Machine-learning estimates, not calculations

baddeleyite-type HfO2, nearest-neighbour configuration of substitutional Ag on the Hf site and S on the O sublattice by ML-HSE06 (remark: shallow levels aren't counted) => ε(+5/+3) referenced to the valence band edge 1.07 eV
4H-SiC (space group P63mc), Ba_C-N_i pair by estimated HSE06 => neutral complex dissociation energy 1.51 eV
hexagonal La2O3, P_O-Ni_i pair by estimated HSE06 => stabilization energy of the pair in P_O(+5) + Ni_i(+2) → P_O–Ni_i(+7) -0.88 eV
wurtzite AlN (space group P63mc), P on N's site next to Si on N's site by ML-estimated HSE06 => E_B (neutral) 0.44 eV
rhombohedral LaAlO3 (space group R-3c), Fe at a site normally held by La as a nearest neighbour of W occupying one La site by ML-estimated HSE06 => binding energy of the -1 complex 0.5 eV
quartz-type GeO2, P substituting for O adjacent to Zr occupying one Ge site by ML-HSE06 (remark: shallow levels aren't counted) => +1/0 ionization level above the VBM 2.97 eV
rock-salt MgO, complex of S in place of one O atom and Zn on the Mg site by ML-predicted HSE06 (remark: shallow levels aren't counted) => 0/-1 ionization level above the VBM 6.28 eV
litharge-type SnO, Cl occupying one O site in the first coordination shell of interstitial Be by ML-HSE06 => reaction energy gain for Cl_O(+1) + Be_i(+2) → Cl_O–Be_i(+3) -0.43 eV
β-Ga2O3 (space group C2/m), As on O's site next to Cl on O's site by surrogate HSE06 => binding energy for E_F pinned at the conduction band's bottom 0.51 eV
alpha-quartz SiO2, interstitial Cr directly beside Mg at a site normally held by Si by ML-estimated HSE06 => charge-conserving binding energy for Mg_Si(-2) + Cr_i(+1) → Mg_Si–Cr_i(-1) 3.06 eV
InGaZnO4, interstitial As atom carrying total charge +5, ordered crystalline by ML-r2SCAN => migration enthalpy 1.97 eV
α-Al2O3, P_O-Li_i complex by estimated HSE06 => complex binding energy, P_O(+4) + Li_i(+1) → P_O–Li_i(+5) -0.95 eV
baddeleyite (ZrO2), nearest-neighbour pair of P on the Zr sublattice and one H atom in an interstitial position by ML-predicted HSE06 => binding energy when E_F lies at the host's own trapped hole's level 0.29 eV
cubic Sc2O3 (space group Ia-3), complex of one Mg atom in place of a host Sc atom and substitutional Sr on the Sc site at nearest-neighbour separation by ML-predicted HSE06 => defect-pair binding energy for Mg_Sc(0) + Sr_Sc(+1) → Mg_Sc–Sr_Sc(+1) 0.96 eV
zinc-blende GaAs, S_As-K_i complex by ML-predicted HSE06 => equilibrium binding energy at mid-gap -0.36 eV
wurtzite GaN, substitutional Hf on the Ga sublattice next to Mn replacing a Ga atom by ML-predicted HSE06 => fixed-charge binding energy for Hf_Ga(+1) + Mn_Ga(-1) → Hf_Ga–Mn_Ga(0) 0.62 eV
rhombohedral YOF, mobile interstitial Sn [+4] by ML-r2SCAN => migration enthalpy 2.7 eV
BN (space group F-43m), Mg atom occupying a B site beside a C atom occupying a N site by estimated HSE06 (remark: shallow levels aren't counted) => -1/-2 charge-state transition energy above the VBM 2.93 eV
wurtzite ZnO, boron in place of one zinc atom paired with a hydrogen interstitial by ML-HSE06 => binding energy (Fermi level at the valence band's top) 0.05 eV
sphalerite (ZnS), extra, interstitial chromium atom beside lutetium in place of one zinc atom by estimated HSE06 (remark: shallow levels aren't counted) => ε(+2/+1) measured down from the conduction band edge 1.74 eV
zinc-blende CdTe (space group F-43m), Al on Cd's site next to Sc on Cd's site by ML-predicted HSE06 => fixed-charge binding energy (q = +2) -0.23 eV